MoB (001) [I41/amd] deposited on Ta2C (0001) [P-3m1] / ML-r2SCAN+rVV10 / Φ(MoB) − Φ(Ta2C): -0.41 eV
Pnma SrNbO3(010) on Fd-3m HfMo2(100) / ML-r2SCAN+rVV10 / Φ(SrNbO3) − Φ(HfMo2): -1.57 eV
Pnma ZrPtGe(001) on P6/mmm CoSn(0001) / ML-r2SCAN+rVV10 / Φ(ZrPtGe) − Φ(CoSn): -0.08 eV
YRh2 (111) [Fd-3m] deposited on VH2 (111) [Fm-3m] / ML-r2SCAN+rVV10 / Φ(YRh2) − Φ(VH2): -1.09 eV
P-6m2 MoP(10-10) on P63/mmc Ti2InN(10-10) / ML-r2SCAN+rVV10 / Φ(MoP) − Φ(Ti2InN): 1.49 eV
CrO2 (101) [P42/mnm] deposited on WB2 (0001) [P63/mmc] / ML-r2SCAN+rVV10 / Φ(CrO2) − Φ(WB2): 1.00 eV
MgPd (111) [Pm-3m] deposited on MgB2 (10-11) [P6/mmm] / ML-r2SCAN+rVV10 / Φ(MgPd) − Φ(MgB2): 0.78 eV
LaCuO3 (01-12) [R-3c] deposited on NdZn (111) [Pm-3m] / ML-r2SCAN+rVV10 / Φ(LaCuO3) − Φ(NdZn): 2.92 eV
P21/c MoO2(10-1) on P6/mmm VB2(10-11) / ML-r2SCAN+rVV10 / Φ(MoO2) − Φ(VB2): 0.26 eV
Ir2Si (010) [Pnma] deposited on CoPt (101) [P4/mmm] / ML-r2SCAN+rVV10 / Φ(Ir2Si) − Φ(CoPt): 0.14 eV
Mg (0001) [P63/mmc] deposited on Tl (10-11) [P63/mmc] / ML-r2SCAN+rVV10 / Φ(Mg) − Φ(Tl): 0.23 eV
Pt2Si3 (0001) [P63/mmc] deposited on Cu2GeTe3 (101) [Imm2] / ML-r2SCAN+rVV10 / Φ(Pt2Si3) − Φ(Cu2GeTe3): -0.21 eV